# Predictions of a model fitted to DFT for materials that may not exist (not calculations)

Calculations on the palladium silicide/boron phosphide (110) interface with ML-r²SCAN yield an interface energy of 1.94 J/m².
With ML-r²SCAN, we obtain for the MgPd/6H-SiC(000-1) interface an interface energy of 1.80 J/m².
Calculations on the cobalt monosilicide/Cd2SeTe(001) interface with ML-r²SCAN yield an interface energy of 1.82 J/m².
Calculations on CaAl2 on 4H-SiC(000-1) with ML-r²SCAN yield an interface energy of 1.41 J/m².
Calculations on the copper monotelluride/silicon(001) interface, with interfacial Y with ML-r²SCAN yield an interface energy of 0.18 J/m².
Calculations on the tetraberyllium boride/Ga2AsSb(001) interface with ML-r²SCAN yield an interface energy of 1.27 J/m².
With ML-r²SCAN, we obtain for the vanadium monoboride/AlGaSb2(110) interface an interface energy of 1.87 J/m².
Calculations on BaSi6 on Si(001), with segregated Sc with ML-r²SCAN yield an interface energy of -0.02 J/m².